Machine-learning estimates, not calculations

| Compound | Space group | System | Method | Result |
|---|---|---|---|---|
| polar orthorhombic HfO2 | - | Sn on Hf's site next to Ta on Hf's site | ML-predicted HSE06 | energy lowering upon pairing, Sn_Hf(-2) + Ta_Hf(-5) → Sn_Hf–Ta_Hf(-7) -0.97 eV |
| α-Al2O3 | R-3c | nearest-neighbor pair of a missing Al atom and C at an O site | surrogate HSE06 | pair binding energy for a Fermi level at mid-gap 1.28 eV |
| 4H-SiC | P63mc | Ca on C's site next to vanadium (V, which isn't a vacancy) on Si's site | ML-estimated HSE | Eb for Ca_C^- + vanadium_Si^- → (Ca_C-vanadium_Si)^2- (energy released on pairing) 1.2 eV |
| monoclinic ZrO2 | - | single S atom replacing O in the first coordination shell of a single Ga atom replacing Zr | ML-estimated HSE06 | energy gain upon Ga_Zr(-1) + S_O(+4) → Ga_Zr–S_O(+3) 2.91 eV |